Surrogate-model predictions

Within estimated HSE06, the nearest-neighbour configuration of Sc substituting for Ga and the Cr interstitial in CuAu-type InGaAs2 (an ordered alloy) is found to have a complex binding energy for total charge +2 of 0.2 eV.
Within ML-estimated HSE06, Ta on the W sublattice directly beside substitutional Hf on the W site in bulk 2H-WSe2 is found to have a binding energy (positive if they attract) (between neutral defects) of 0.13 eV.
A titanium atom occupying a silicon site beside chlorine replacing a carbon atom in 4H-SiC was studied in ML-predicted HSE06, where its binding energy associated with Cl_C(-1) + Ti_Si(0) → Cl_C–Ti_Si(-1) equals 1.51 eV.
A nearest-neighbor pair of F on the O site and C replacing an O atom in hexagonal La2O3 was studied in ML-estimated HSE06, where its pair binding energy at total charge +5 equals -0.46 eV.